ML-r2SCAN+rVV10 gives C₁₃H₁₇Cl₂NO [P2₁] (calculated at 300 K) an isotopically pure lattice thermal conductivity of 1.17 W/(m K).

ML-r2SCAN+rVV10 predicts that FrK2Ag3Bi2 [P21] has a mean lattice thermal conductivity with one isotope of each element at 300 K by the Boltzmann equation in r2SCAN of 0.39 W/(m K).

ML-DFT (r2SCAN) gives Au1 O2 Rb2 Tl1 [Pnma] (calculated at 300 K) an isotopically pure lattice thermal conductivity of 0.78 W/(m K).

ML-DFT (r2SCAN) gives ordered Sr₀.₈Ca₀.₂F₂ [I4/m] (calculated at 300 K) an isotopically pure lattice thermal conductivity of 5.3 W/(m K).

ML-DFT (r2SCAN) predicts that K2 Lu2 Pd3 S1 Se6 [P1] has a mean lattice thermal conductivity with one isotope of each element at 300 K by the Boltzmann equation in r2SCAN of 0.85 W/(m K).

ML-r2SCAN+rVV10 gives YCl3 [P-31m] (at 300 K) an isotopically pure lattice thermal conductivity of 1.39 W/(m K).

ML-DFT (r2SCAN) predicts that ordered Ba₀.₅Ca₀.₅GeO₃ [I4₁/acd] (calculated at 300 K) has an isotopically pure lattice thermal conductivity of 2.97 W/(m K).

ML-DFT (r2SCAN) predicts that KCaPO4 [P21/c] (temperature: 300) has a mean lattice thermal conductivity with one isotope of each element at 300 K by the Boltzmann equation in r2SCAN of 1.09 W/(m K).

ML-DFT (r2SCAN) gives ordered MgTe₀.₇₅S₀.₂₅ [Pmn2₁] (temperature: 300) a mean lattice thermal conductivity with one isotope of each element at 300 K by the Boltzmann equation in r2SCAN of 7.3 W/(m K).

ML-DFT (r2SCAN) predicts that Rb2 Sn4 Ti1 Tl1 [P-1] (temperature: 300) has a mean lattice thermal conductivity with one isotope of each element at 300 K by the Boltzmann equation in r2SCAN of 0.48 W/(m K).

ML-DFT (r2SCAN) gives LaHo3S6 [P21/m] a mean lattice thermal conductivity with one isotope of each element at 300 K by the Boltzmann equation in r2SCAN of 3.4 W/(m K).

ML-r2SCAN+rVV10 predicts that Cs1 Dy1 Mg1 Se3 [I4/m] (calculated at 300 K) has an isotopically pure lattice thermal conductivity of 1.26 W/(m K).

ML-DFT (r2SCAN) predicts that Ba3 Cr1 O9 Pu2 [P-3m1] (calculated at 300 K) has an isotopically pure lattice thermal conductivity of 4.5 W/(m K).

ML-r2SCAN+rVV10 predicts that Cd2PF [Pna21] has a mean lattice thermal conductivity with one isotope of each element at 300 K by the Boltzmann equation in r2SCAN of 0.96 W/(m K).

ML-DFT (r2SCAN) gives In3 La1 O6 [C2/m] a mean lattice thermal conductivity with one isotope of each element at 300 K by the Boltzmann equation in r2SCAN of 8.1 W/(m K).

ML-DFT (r2SCAN) gives F1 Ge1 O4 V1 [Pnma] (calculated at 300 K) an isotopically pure lattice thermal conductivity of 5.8 W/(m K).

ML-DFT (r2SCAN) predicts that P10 Si7 Sr1 [Pc] (calculated at 300 K) has an isotopically pure lattice thermal conductivity of 1.62 W/(m K).

ML-r2SCAN+rVV10 gives In1 S4 Ta1 [P2₁/c] (calculated at 300 K) an isotopically pure lattice thermal conductivity of 2.04 W/(m K).

ML-r2SCAN+U predicts that As1 Ca1 O7 Sr1 Ta1 [Cmc2₁] (calculated at 300 K) has an isotopically pure lattice thermal conductivity of 3.3 W/(m K).

ML-DFT (r2SCAN) gives Ba2 Mn1 O4 [I4/mmm] (calculated at 300 K) an isotopically pure lattice thermal conductivity of 6.7 W/(m K).

ML-DFT (r2SCAN) predicts that YAl(BO3)2 [P21/c] (at 300 K) has an isotopically pure lattice thermal conductivity of 9.0 W/(m K).

ML-DFT (r2SCAN) gives Cu3 La3 Sb4 [I-43d] (calculated at 300 K) an isotopically pure lattice thermal conductivity of 2.53 W/(m K).

ML-DFT (r2SCAN) predicts that Ba1 Br1 O3 V1 [Pnma] has a mean lattice thermal conductivity with one isotope of each element at 300 K by the Boltzmann equation in r2SCAN of 1.94 W/(m K).

ML-DFT (r2SCAN) predicts that Ca9 Mo1 O18 W2 [P1] (calculated at 300 K) has an isotopically pure lattice thermal conductivity of 2.36 W/(m K).

ML-DFT (r2SCAN) gives SrBiO3 [P21/c] a mean lattice thermal conductivity with one isotope of each element at 300 K by the Boltzmann equation in r2SCAN of 1.73 W/(m K).

ML-DFT (r2SCAN) predicts that Mg4 O9 Ta2 [P-3c1] has a mean lattice thermal conductivity with one isotope of each element at 300 K by the Boltzmann equation in r2SCAN of 8.0 W/(m K).

ML-DFT (r2SCAN) predicts that O2 Po1 [Pca2₁] has a mean lattice thermal conductivity with one isotope of each element at 300 K by the Boltzmann equation in r2SCAN of 2.47 W/(m K).

ML-r2SCAN+D4 gives Ga2 O6 Sr3 [P2₁/c] (temperature: 300) a mean lattice thermal conductivity with one isotope of each element at 300 K by the Boltzmann equation in r2SCAN of 1.78 W/(m K).

ML-DFT (r2SCAN) gives ordered Zr₀.₅Ti₀.₅IrSb [Pm] (calculated at 300 K) an isotopically pure lattice thermal conductivity of 14.0 W/(m K).

ML-DFT (r2SCAN) predicts that Sr4Hf5Ti7Sn10O38 [I-4] (temperature: 300) has a mean lattice thermal conductivity with one isotope of each element at 300 K by the Boltzmann equation in r2SCAN of 1.59 W/(m K).

ML-r2SCAN+rVV10 predicts that Mo2 Os1 Se4 [P-1] (temperature: 300) has a mean lattice thermal conductivity with one isotope of each element at 300 K by the Boltzmann equation in r2SCAN of 10.3 W/(m K).

ML-DFT (r2SCAN) predicts that Bi3 Nb1 O7 [Pnma] (calculated at 300 K) has an isotopically pure lattice thermal conductivity of 1.34 W/(m K).